Machine-learning estimates, not calculations

When cubic ScN(100) on top of wurtzite-stannite Cu2ZnSiS4(110) is calculated with ML-estimated r2SCAN+rVV10, the work of separation is 0.56 J/m².
We ran ML-estimated r2SCAN+rVV10 on cubic RuAl(110) on top of D88 Ti5Si3(10-10) and found that its work of separation is 5.01 J/m².
When cubic YH2(110) on top of trigonal TiTe2(0001) is calculated with ML-estimated r2SCAN+rVV10, the work of separation is 1.32 J/m².
We ran ML-estimated r2SCAN+rVV10 on orthorhombic Na2PtO2(011) on top of 4H SiC(10-10) and found that its work of separation is 1.85 J/m².